Estimates from a network trained on simulations for real and hypothetical materials (not simulated directly).

We ran ML-HSE06 with spin–orbit coupling on an In0.0625Al0.9375As0.6875P0.3125/In0.6875Ga0.3125As0.9375Sb0.0625 heterostructure (substrate: InP(110)) (remark: this method failed a lab check) and found that its valence band lineup (In0.0625Al0.9375As0.6875P0.3125 measured from In0.6875Ga0.3125As0.9375Sb0.0625) is -0.61 eV. When an InAs0.125P0.75Sb0.125/MgTe0.375S0.625 heterostructure (substrate: InP(110)) is calculated with ML-HSE06 with spin–orbit coupling (remark: this method failed a lab check), the valence band lineup (InAs0.125P0.75Sb0.125 measured from MgS0.625Te0.375) is 1.00 eV. When Hg0.0625Zn0.9375S0.1875Te0.8125/Hg0.4375Mg0.5625Se on InP(001) is calculated with ML-HSE06 with spin–orbit coupling (remark: this method failed a lab check), the valence band lineup (Hg0.0625Zn0.9375S0.1875Te0.8125 measured from Hg0.4375Mg0.5625Se) is 0.88 eV. We ran ML-HSE06 with spin–orbit coupling on an In0.625Al0.375As0.75Sb0.25/ZnTe0.6875Se0.3125 heterostructure (substrate: GaSb(001)) (remark: this method failed a lab check) and found that its valence band lineup (In0.625Al0.375As0.75Sb0.25 measured from ZnSe0.3125Te0.6875) is 0.27 eV. We ran ML-HSE06 with spin–orbit coupling on an In0.5625Ga0.4375As0.5P0.5/CdSe0.875S0.125 heterostructure (substrate: InP(001)) (remark: this method failed a lab check) and found that its valence band lineup (In0.5625Ga0.4375As0.5P0.5 measured from CdS0.125Se0.875) is 0.60 eV. We ran ML-HSE06 with spin–orbit coupling on an AlP0.25As0.75/In0.0625Al0.875Ga0.0625P heterostructure (substrate: In0.25Al0.75As(001)) (remark: this method failed a lab check) and found that its valence band lineup (AlAs0.75P0.25 measured from In0.0625Al0.875Ga0.0625P) is 0.15 eV. We ran ML-HSE06 with spin–orbit coupling on Cd0.25Mg0.75Te/Zn0.5Cd0.5Te on CdTe(001) (remark: this method failed a lab check) and found that its valence band lineup (Cd0.25Mg0.75Te measured from Zn0.5Cd0.5Te) is -0.59 eV. When a Ge0.15625Si0.84375/Ge0.53125Si0.46875 heterostructure (substrate: Si(001)) is calculated with ML-HSE06 with spin–orbit coupling (remark: this method failed a lab check), the valence band lineup (Si0.84375Ge0.15625 measured from Si0.46875Ge0.53125) is -0.39 eV.